These calculated values have been blurred a little, so none is exact.

As for a Ta/CdSe (10-10) Schottky contact (remark: this method failed a lab check: a barrier's change between two contacts on one III–V crystal; this method failed a lab check: a barrier's change between two nitrides or other such compounds on Si or Ge), the hole barrier with approximate r²SCAN with HSE06 band edges comes out at about 2.0 eV.
Property: segregation energy (from the interior of Si0.5Ge0.5); system: a substitutional S impurity (Ge or Si site) at the Si0.5Ge0.5-on-Si(110) interface (1.19×10¹⁴ cm⁻²) (remark: the alloy is an ordered stand-in); approximate r2SCAN value: 0.1 eV.
With exchange and correlation described by approximate HSE06, the energy relative to the main interface site (as an interstitial, in the interior of GaP) for Li in an interfacial interstitial site of the GaP/Si(001) heterostructure (1.69×10¹⁴ cm⁻²) is 0.37 eV.
Approximate r2SCAN metastable transition level above valence band (+1/0) for the H interstitial in sinoite (disilicon dinitride oxide): about 3.8 eV.
The approximate HSE06 + spin-orbit coupling value of the hole barrier from the first layer into the second for the InAs1−xSbx (x = 0.25)–AlAs1−xSbx (x = 0.8125) heterointerface, (001) orientation, at the in-plane lattice constant of GaSb is about 0.12 eV.
Estimated segregation energy at the deepest site for Ca in an hcp Co matrix (T = 450 K) (approximate r2SCAN): about -1.5 eV.
Applied to the monolayer h-BN/Zn (0001) interface, approximate r²SCAN+rVV10 gives the unrelaxed work of separation as about 0.2 J/m².
The table lists the approximate HSE06 transition level below conduction band (+1/0) for a N vacancy defect paired with a Si vacancy defect in β-silicon nitride (P63/m) as 5.00 eV.
In the approximate HSE06 description of Ga-site Li paired with Ga-site Li in wurtzite gallium nitride (remark: the host may rearrange around Li_Ga–Li_Ga(0)), the binding energy (positive if they attract) (between neutral defects) is about 1.66 eV.
According to approximate r2SCAN, the segregation energy (from the interior of Si0.75Ge0.25) for Cu in an interfacial interstitial site of the Si0.75Ge0.25/Si(110) heterostructure (0.6×10¹⁴ cm⁻²) (remark: the alloy is an ordered stand-in) equals about -0.04 eV.
Modelling the 2D heterostructure Bi2Te2S/WSe2 (remark: this method failed a lab check: barrier for holes) with approximate r²SCAN+rVV10 with HSE06 band edges, one finds that the hole barrier from the lower sheet into the upper is 0.58 eV.
Based on approximate HSE06, the binding energy (positive if they attract) (between neutral defects) for Mg on In's site next to Zr on In's site in bixbyite In2O3 (Ia-3) is estimated at 2.43 eV.
The approximate r2SCAN number for the upper bound on the migration barrier (in all three dimensions) of interstitial Zr (Zr_i) diffusion in θ-alumina (q=+4) (remark: r2SCAN's barrier changed by +0.51 eV from the smaller supercell to the larger, so it may not be converged in the cell's size; In r2SCAN a form with the displaced host atom further from the guest, or the host further rearranged, lies up to 0.3 eV below the lowest compact form) is about 3.0 eV.
Method: approximate r2SCAN; property: migration barrier (along [0 0 1]); structure: interstitial Cr (Cr_i) diffusion in polar orthorhombic hafnium oxide (q=0, unpaired electrons: 2) (remark: If the spin changes on the way, to 4 unpaired electrons, the barrier in r2SCAN could be as low as 1.75 eV; If the spin changes on the way, to 4 unpaired electrons, the barrier in HSE06 could be as low as 1.60 eV); value: 2.3 eV.
Q: What is the approximate r²SCAN (VASP, unrelaxed) segregation energy from the bulk for Al in place of Ge in the film of an a-Ti0.50(Si,Ge)0.50-on-Si0.5Ge0.5 contact (site 17 of wide sample 3, coordination 5 Ti + 1 Ge + 3 Si)? A: -0.29 eV.
Density functional theory with approximate HSE06 puts the segregation energy (from the interior of Si0.5Ge0.5) for In in place of Ge or Si at the interface of Si0.5Ge0.5 on Si(001) (1.69×10¹⁴ per cm²) (remark: the alloy is an ordered stand-in) at about 0.07 eV.
Approximate r²SCAN+rVV10 with HSE06 band edges electron barrier from the lower sheet into the upper for MoSSe on ZrSe2: about 1.16 eV.
The value we adopt for the approximate r2SCAN upper bound on the migration barrier (in all three dimensions) of vacancy-assisted diffusion of substitutional Ga on Ti sites in rutile titanium dioxide (q=-5) (remark: The guest and the vacancy have formal charges of one sign, so they may repel, and be kept together only by the definition) is about 1.50 eV.
